Source of all values: a machine-learned model estimating the named method's output, not calculations or measurements. Some random noise has been added.

We consider the P_Hf substitutional defect as a nearest neighbour of a single vanadium interstitial in monoclinic HfO2, for which the ML-predicted HSE06 pair binding energy (energy of the isolated neutral defects minus that of the neutral pair) is 3.7 eV.
For a complex of B at a site normally held by Al and a single Zr interstitial at nearest-neighbour separation in Al2O3 (R-3c), ML-predicted HSE06 gives the binding energy (drop in energy from two distant neutral defects to one neutral pair) as 4.58 eV.
For one Al atom in an interstitial position and a single Pt atom replacing Si side by side in orthorhombic Si2N2O, the neutral-pair binding energy expected from ML-predicted HSE06 is 9.24 eV.
Within ML-predicted HSE06, the defect-defect binding energy for the Sb-on-O substitution in the first coordination shell of As on the O sublattice in Cu2O (remark: all defects neutral) comes to -0.3 eV.
With exchange and correlation described by ML-predicted HSE06, the binding energy for monolayer WS2 with the Si_S substitutional defect sitting right next to Fe on the W sublattice (remark: all defects neutral) is 2.0 eV.
With exchange and correlation described by ML-predicted HSE06, the neutral-state binding energy for a complex of a single Ag atom replacing Sc and C substituting for O at nearest-neighbour separation in bixbyite Sc2O3 is 2.1 eV.
As for the nearest-neighbour pair of an interstitial Pd atom and Ru substituting for Zn in zinc-blende ZnS, the defect-pair binding energy (all species neutral, positive for attraction) with ML-predicted HSE06 comes out at 1.1 eV.
In ML-predicted HSE06, the defect-pair binding energy associated with the Nb-on-Ga substitution adjacent to Br on the P sublattice in GaP (remark: all defects neutral) is 0.5 eV.
Going by ML-predicted HSE06, the pair stabilization energy (energy saved by combining two neutral defects into a neutral complex) for the nearest-neighbour pair of the Ti_Zr substitutional defect and As on the Hf sublattice in Hf0.5Zr0.5O2 in hafnia's polar orthorhombic form, with Hf and Zr in alternate (001) planes should be about 0.67 eV.
Result for a single Li atom replacing Zn adjacent to the Sc interstitial in ZnSe, ML-predicted HSE06 level, association energy (energy released on pairing, with all species neutral): about 3.5 eV.
The ML-predicted HSE06 prediction for the neutral binding energy (referenced to the two isolated neutral defects, positive if pairing is favoured) of As substituting for Si and Na on the Si sublattice in adjacent positions in the α-quartz SiO2 lattice is 6.38 eV.
With the ML-predicted HSE06 functional, the binding energy (energy released when two neutral defects form a neutral pair) for the first-neighbour pair formed by In at a site normally held by Ga and a vacancy left by a missing Ga atom in zinc-blende GaSb works out to 0.8 eV.
[ML-predicted HSE06] The pair binding strength (energy by which the neutral pair lies below its separate neutral constituents) for an interstitial Ta atom and a single Si atom replacing Sb in adjacent positions in the GaSb (F-43m) lattice is 0.6 eV.
For substitutional N on the O site adjacent to Zn substituting for Sc in bixbyite Sc2O3, ML-predicted HSE06 gives the neutral complex binding energy as about 0.47 eV.
ML-predicted HSE06 pair binding energy for an extra Au atom between lattice sites with Ta occupying one Zn site as its nearest neighbour in ZnO (remark: all defects neutral): 1.2 eV.
Entry for a pair of adjacent defects in cubic BN comprising the Bi_N substitutional defect and a single B interstitial: ML-predicted HSE06 binding energy (separated minus paired, all defects neutral) = -0.91 eV.
If ML-predicted HSE06 is used for the first-neighbour pair formed by Ti at an interstitial site and the C_i defect in hexagonal La2O3, the resulting complex binding energy (sum of the two neutral formation energies minus that of the neutral pair) is about 4.0 eV.
In ML-predicted HSE06, the neutral-pair binding energy (positive when the pair is more stable than its separate neutral parts) associated with an interstitial Zn atom in the first coordination shell of interstitial Au in θ-Al2O3 is about 1.44 eV.
